A machine-learned model estimated all of the following values to approximate the stated functional; they are not calculations or measurements. Some random noise has been added.

Here the work of adhesion (energy per area to part the interface into relaxed surfaces, leaving the impurity where the energy is lower) for Pd(111) deposited over Cl at 0.58 monolayer coverage on MoC(10-10) (tungsten carbide structure) (remark: this method has passed no lab check, and failed one on pairs that react) is given by ML-estimated r2SCAN+rVV10 as 0.9 J/m².
Density functional theory with ML-estimated HSE06 puts the neutral-pair binding energy (positive when the pair is more stable than its separate neutral parts) for a single Nb atom replacing Si in the first coordination shell of substitutional Cr in Si (Fd-3m) at about 2.4 eV.
With ML-estimated HSE06, the binding energy (cost of moving the two defects far apart, all species neutral) for one Li atom in an interstitial position next to a single S atom replacing O in zircon, ZrSiO4 is about -0.40 eV.
Based on ML-estimated HSE06, the binding energy (drop in energy from two distant neutral defects to one neutral pair) for one S atom in an interstitial position trapped at an empty Sn lattice site in SnO (P4/nmm) is estimated at 0.9 eV.
The ML-estimated r2SCAN result for the best-site segregation energy (interface minus semiconductor interior) of the N_Ge substitutional defect at the plane of contact between ZrVSi (relaxed from COD 9008332) and Ge(110) (remark: an idealized interface) is -4.2 eV.
Note on the In_Si substitutional defect at the interface between Rh2Si and Si(110) (remark: an idealized interface): interface segregation energy (lowest-energy interface site minus semiconductor bulk site) with ML-estimated r2SCAN is -1.1 eV.
The predicted relaxed separation energy per unit area for the Ga(010)-on-rock salt-type NaF(001) interface carrying an amount of N equivalent to 0.56 ML (remark: this method failed a lab check: a work of adhesion's change between two substrates), using ML-estimated r2SCAN+rVV10, is 0.3 J/m2.
The short answer is that the ML-estimated HSE06 binding energy for the Sr-on-Ge substitution immediately neighbouring Al substituting for Si in SiGe (remark: all defects neutral) is about 1.1 eV.
The table lists the ML-estimated r2SCAN bulk-to-interface segregation energy for the Al_Ge substitutional defect at the junction of YGe and Ge(001) (remark: an idealized interface) as -1.0 eV.
